compound  symmetry  system  theory  surface formation energy [J m⁻²]
Ba2Sr4Mg3Sb6  Ibam  (110) surface  ML-r²SCAN+rVV10  0.69